Machine-learning estimates, not calculations

## 4H-silicon carbide [P6₃mc], defect pair of a C antisite on the Si site and a Cu atom occupying a Si lattice site
estimated HSE06 results
binding energy (positive if they attract) (C_Si(0) + Cu_Si(0) + h⁺ → C_Si–Cu_Si(+1)): 0.39 eV

## wurtzite GaN [P63mc], P on N's site next to Y on Ga's site
surrogate HSE06 results
binding energy (positive if they attract) (Fermi level at the valence band's top): 0.24 eV

## monoclinic hafnia, defect pair of a C atom occupying an O lattice site and a W atom occupying a Hf lattice site
ML-predicted HSE06 results
binding energy (positive if they attract) (between neutral defects): 3.41 eV

## β-silicon nitride, defect pair of a Br atom occupying a N lattice site and the Na interstitial
surrogate HSE06 results
binding energy (positive if they attract) (Fermi level at the conduction band's bottom): 0.27 eV

## alpha-stannous oxide [P4/nmm], defect pair of a F atom occupying an O lattice site and a Mn atom occupying a Sn lattice site
estimated HSE06 results
binding energy (positive if they attract) (F_O(+1) + Mn_Sn(-1) → F_O–Mn_Sn(0)): 0.38 eV

## Si2N2O [Cmc21], Sn on Si's site next to interstitial Ni
ML-estimated HSE06 results
binding energy (positive if they attract) (Sn_Si(0) + Ni_i(+2) → Sn_Si–Ni_i(+2)): 0.04 eV

## wurtzite ZnO [P63mc], interstitial F next to interstitial Li
ML-estimated HSE06 results
binding energy (positive if they attract) (between neutral defects): 2.77 eV

## rutile germania, defect pair of a vacant Ge site and the Cr interstitial
ML-HSE06 results
binding energy (positive if they attract) (Fermi level at mid-gap): 5.72 eV

## wurtzite beryllia, defect pair of a Nb atom occupying a Be lattice site and a vacant O site
estimated HSE06 results
binding energy (positive if they attract) (Nb_Be(0) + v_O(0) → Nb_Be–v_O(0)): 3.13 eV

## rhombohedral LAO, defect pair of a Mn atom occupying an Al lattice site and the H interstitial
ML-predicted HSE06 results
binding energy (positive if they attract) (Mn_Al(+1) + H_i(+1) → Mn_Al–H_i(+2)): 0.04 eV

## baddeleyite (zirconium dioxide), defect pair of a Cl atom occupying an O lattice site and a Fe atom occupying a Zr lattice site
ML-estimated HSE06 results
binding energy (positive if they attract) (Cl_O(+1) + Fe_Zr(-2) → Cl_O–Fe_Zr(-1)): 1.34 eV

## β-Ga2O3 [C2/m], Al on Ga's site next to W on Ga's site
estimated HSE06 results
binding energy (positive if they attract) (Fermi level at mid-gap): -0.05 eV